# Output of a DFT surrogate for materials that may not exist (not calculations)

At the ML-DFT-r2SCAN level, orthorhombic Al1 Ca2 La1 [Pnma] shows a plasma frequency of 1.12 eV.